Values estimated by a neural network for real and hypothetical materials

compound & symmetry & theory & remark & predicted Eg [eV] \\
\hline
TbAgKCl5 & P-6m2 & ML-DFT-HSE06 & 4f levels left out & 4.52 \\
SrSiV2O8 & P-3 & ML-DFT-HSE06 & - & 4.74 \\
Cs2WCl2F4 & I4/mmm & ML-DFT-HSE06 & - & 2.40 \\
Ca12Sr3BaO16 & Pm-3m & ML-DFT-HSE06 & - & 4.77 \\